MgSn(AsO4)2 (space group C2/m, No. 12), T = 300 K by ML-r²SCAN → lattice thermal conductivity κ_pure of isotopically pure material 9 W/mK
Be3SiAs2Te2 (space group I-42d, No. 122) by ML-r²SCAN → κL (avg., isotopically pure, 300 K, r2SCAN-BTE) 69 W/mK
NbMn2P12 (space group C2/c) by ML-r2SCAN+rVV10 → κL (avg., isotopically pure, 300 K, r2SCAN-BTE) 24 W/mK
TlCuS (space group Pnma), at 300 K by ML-r2SCAN+rVV10 → lattice thermal conductivity κ_pure of isotopically pure material 0.7 W/mK
CsK3In3Ag3Te8 (space group P4/mbm, No. 127) by ML-r²SCAN → κL (avg., isotopically pure, 300 K, r2SCAN-BTE) 0.4 W/mK
magnesium vanadium selenide (MgVSe2) (space group R-3m, No. 166), T = 300 K by ML-r2SCAN+rVV10 → lattice thermal conductivity κ_pure of isotopically pure material 9 W/mK
barium magnesium fluoride (BaMgF4) (space group Cmcm, No. 63), T = 300 K by ML-r²SCAN → lattice thermal conductivity κ_pure of isotopically pure material 2.0 W/mK
ZnAlPS (space group Pmn2_1, No. 31), T = 300 K by ML-r2SCAN+rVV10 → lattice thermal conductivity κ_pure of isotopically pure material 20 W/mK
NiSb2F12 (space group P-1, No. 2), T = 300 K by ML-r2SCAN+U+rVV10 → lattice thermal conductivity κ_pure of isotopically pure material 2.1 W/mK
PbCu2SiSe4 (space group P3121) by ML-r2SCAN+rVV10 → κL (avg., isotopically pure, 300 K, r2SCAN-BTE) 0.7 W/mK
calcium copper cadmium arsenide (Ca3Cu2Cd2As4) (space group P-3m1, No. 164), T = 300 K by ML-r²SCAN → lattice thermal conductivity κ_pure of isotopically pure material 2.7 W/mK
Ag2BeSiTe4 (space group I-4, No. 82) by ML-r²SCAN → κL (avg., isotopically pure, 300 K, r2SCAN-BTE) 1.6 W/mK
Bi2GeSe5 (space group Pnma, No. 62), T = 300 K by ML-r²SCAN → lattice thermal conductivity κ_pure of isotopically pure material 0.7 W/mK
zinc indium sulfide (ZnInS2) (space group I-42d, No. 122), T = 300 K by ML-r²SCAN → lattice thermal conductivity κ_pure of isotopically pure material 7 W/mK
copper beryllium gallium telluride (CuBe2GaTe4) (space group I-42m, No. 121), T = 300 K by ML-r2SCAN+rVV10 → lattice thermal conductivity κ_pure of isotopically pure material 23 W/mK
GeAs2 (space group P2_1/c, No. 14), T = 300 K by ML-r²SCAN → lattice thermal conductivity κ_pure of isotopically pure material 8 W/mK
KScH2SI2 (space group Pmmn, No. 59) by ML-r2SCAN+rVV10 → κL (avg., isotopically pure, 300 K, r2SCAN-BTE) 0.8 W/mK
iron manganese bismuth oxide (FeMn2BiO8) (space group P1, No. 1), T = 300 K by ML-r2SCAN+U → lattice thermal conductivity κ_pure of isotopically pure material 5 W/mK
FrAgF3 (space group I4/mcm), at 300 K by ML-r²SCAN → lattice thermal conductivity κ_pure of isotopically pure material 1.5 W/mK
CuInHfTe2S (space group Cmcm, No. 63) by ML-r²SCAN → κL (avg., isotopically pure, 300 K, r2SCAN-BTE) 0.9 W/mK
magnesium cadmium vanadium oxide (MgCd2V2O8) (space group P2_1/c, No. 14), T = 300 K by ML-r²SCAN → lattice thermal conductivity κ_pure of isotopically pure material 1.2 W/mK
potassium lanthanum oxide (KLaO2) (space group R-3m, No. 166) by ML-r2SCAN+rVV10 → κL (avg., isotopically pure, 300 K, r2SCAN-BTE) 5 W/mK
titanium lead oxide (TiPb4O10) (space group P4_2/mnm, No. 136), temperature: 300 by ML-r²SCAN → κL (avg., isotopically pure, 300 K, r2SCAN-BTE) 6 W/mK
Co8Bi12O25F10 (space group P2_1/c, No. 14), T = 300 K by ML-r²SCAN → lattice thermal conductivity κ_pure of isotopically pure material 1.5 W/mK
ordered Sn0.5Ge0.5S (space group Pmc2_1, No. 26), T = 300 K by ML-r2SCAN+rVV10 → lattice thermal conductivity κ_pure of isotopically pure material 2.6 W/mK
CaSi2O5 (space group Pbam), at 300 K by ML-r²SCAN → lattice thermal conductivity κ_pure of isotopically pure material 16 W/mK
KPaO2S (space group P4mm, No. 99) by ML-r²SCAN → κL (avg., isotopically pure, 300 K, r2SCAN-BTE) 5 W/mK
C4H5O2N3 (space group P2_1, No. 4) by ML-r²SCAN → κL (avg., isotopically pure, 300 K, r2SCAN-BTE) 2.0 W/mK
CuPO3F (space group P-1, No. 2), T = 300 K by ML-r²SCAN → lattice thermal conductivity κ_pure of isotopically pure material 4 W/mK
nickel hafnium oxide (NiHf2O5) (space group Cc, No. 9), T = 300 K by ML-r2SCAN+U → lattice thermal conductivity κ_pure of isotopically pure material 6 W/mK
Pb2Ti(IN3)6 (space group R-3, No. 148), T = 300 K by ML-r²SCAN → lattice thermal conductivity κ_pure of isotopically pure material 1.0 W/mK
Na2GeTeS6 (space group P-31c, No. 163), T = 300 K by ML-r²SCAN → lattice thermal conductivity κ_pure of isotopically pure material 1.6 W/mK